monoclinic BaV3Si2 (space group C2/m, monoclinic) was studied in ML-DFT-r2SCAN, where its elastic shear modulus equals 33 GPa. Within ML-DFT-r2SCAN, orthorhombic Sc2ZnB6 (space group Cmmm, orthorhombic) is found to have a plasma energy of 4.0 eV.